ML estimates (not first-principles results)

ML-r²SCAN run on triclinic Pb₇Cr₈SnO₃₂ (P1, triclinic) finished: predicted VBM–CBM gap = 1.85 eV
ML-r²SCAN run on Cu16Zn7GeSi8S32 (Cm) finished: predicted VBM–CBM gap = 1.51 eV
ML-r²SCAN run on orthorhombic Tb₄Zr₃ScH₆Pb₄ (Pmm2, orthorhombic) (remark: 4f levels left out) finished: predicted VBM–CBM gap = 0.00 eV
ML-r²SCAN run on tetragonal ScCoGa₃ (I4mm, tetragonal) finished: predicted VBM–CBM gap = 0.00 eV
ML-r²SCAN run on trigonal LiDyHf₃Ge₁₃Pt₃ (P321, trigonal) (remark: 4f levels left out) finished: predicted VBM–CBM gap = 0.00 eV
ML-r²SCAN+rVV10 run on trigonal Co₆Cu₅Te₁₈Pd₅ (P3̄1m, trigonal) finished: predicted VBM–CBM gap = 0.00 eV
ML-PBEsol run on Li14Zn12N13 (P1) finished: predicted VBM–CBM gap = 0.00 eV
ML-r²SCAN run on tetragonal ordered Zr₂.₂₅Ti₀.₇₅ZnGa₂ (P4/mmm, tetragonal) finished: predicted VBM–CBM gap = 0.00 eV
ML-r²SCAN run on orthorhombic La₂Zr₃Ga₄Pd₃Pb₃ (Immm, orthorhombic) finished: predicted VBM–CBM gap = 0.00 eV
ML-r²SCAN run on CaAgSn (P63/mmc) finished: predicted VBM–CBM gap = 0.00 eV
ML-r²SCAN run on tetragonal Y₄Sn₁₅Bi (P4/mmm, tetragonal) finished: predicted VBM–CBM gap = 0.00 eV
ML-r²SCAN run on orthorhombic Cu₃Mn (Pmmn, orthorhombic) finished: predicted VBM–CBM gap = 0.00 eV